BaRuSn₄ (I4/mcm, tetragonal) by ML-DFT (r2SCAN) -> shear modulus 36 GPa
IrO₈Ti₃ (R3m, rhombohedral) by ML-r2SCAN+U -> estimated E_gap 0.1 eV
Ti(0001)–V-ended VB₂(0001) interface by ML-r2SCAN+rVV10 (remark: this method failed a lab check) -> work of separation 5.2 J/m²
Rb3AuSn4 (Pmmn) by ML-r2SCAN+rVV10 -> effective mass of holes 0.5 m_0
V(110)/ML ZrS₂ contact by ML-r2SCAN+rVV10 -> unrelaxed work of adhesion 3.4 J/m²
Bi₂Zn (P1̄, triclinic) by ML-r2SCAN+D4, from the Fermi surface -> average plasma frequency ωp 5.6 eV
Bi₃InO₆ (R3̄, rhombohedral), neutral O vacancy (VO), O-rich by ML-DFT (r2SCAN) -> E_f 3.3 eV
CaCuAs2 (Pnma) by ML-r2SCAN+rVV10 -> bulk modulus B 68 GPa
B₆Ba₂Rh₉ (R3̄c, rhombohedral) by ML-DFT (r2SCAN) -> E_form -0.5 eV/atom
ordered Zr₀.₅Ti₀.₅Si (Pmc2₁, orthorhombic), Zr–Ti exchange defect, charge: 0 by ML-DFT (r2SCAN) -> antisite pair formation energy (nearby sites) 0.4 eV
Sr2Cu5Sn5 (Amm2), (011) surface by ML-DFT (r2SCAN) -> surface energy per unit area 0.7 J/m²
Au(001) on Ta2O5(100) (B-type pentoxide structure) by ML-r2SCAN+rVV10 with HSE06 band edges -> n-type Schottky barrier 0.8 eV
amorphous Ga37Si17Te46 by ML-r2SCAN+D3 (remark: a learned potential made the glass) -> estimated Eg (without band tails) 1.4 eV
Pbcn CaNb2O6(010) on Pmc21 AlGaN2(010) [wurtzite (10-10)] by ML-r2SCAN+rVV10 with HSE06 band edges -> valence band discontinuity ΔEv (positive if higher in the film) -1.7 eV
Ca3CdIn2O4(BO3)2 (Pbam), (041) surface by ML-DFT (r2SCAN) -> surface energy per unit area 1.0 J/m²
BZnZr₃ (Cmcm, orthorhombic) by ML-DFT (r2SCAN) -> room-temperature resistivity 76 μΩ cm
AsP₂TeTi₆ (Pnma, orthorhombic) by ML-r2SCAN+rVV10 -> E_form -1.1 eV/atom
O₁₂Pr₂Te₃ (P3̄m1, trigonal), (011̄2) slab by ML-DFT (r2SCAN) (remark: 4f levels left out) -> ionisation energy 6.9 eV
GaAs₀.₃₁₂₅Sb₀.₆₈₇₅/In₀.₅₆₂₅Al₀.₄₃₇₅P heterojunction, (001) orientation, at the in-plane lattice constant of InP by ML-HSE06 + SOC (remark: this method failed a lab check) -> valence band discontinuity ΔEv (positive if higher in the first layer) 1.1 eV
Co₁₀O₂₇Sr₁₀ (Pmm2, orthorhombic) by ML-DFT (r2SCAN) -> bulk modulus B 126 GPa
B₂BeSrV (I4̄m2, tetragonal) by ML-DFT (r2SCAN) -> shear modulus 53 GPa
Ba₃Cd₂Sb₄ (C2/m, monoclinic), (111) slab by ML-r2SCAN+rVV10 -> surface energy per unit area 0.6 J/m²
ordered W₀.₂₅Mo₀.₇₅B (Amm2, orthorhombic), neutral W vacancy (VW), W-rich by ML-DFT (r2SCAN) -> E_f 0.9 eV
Mo(111)/ML BiOCl contact by ML-r2SCAN+rVV10 with HSE06 band edges (remark: this method failed a lab check) -> n-type Schottky barrier -0.6 eV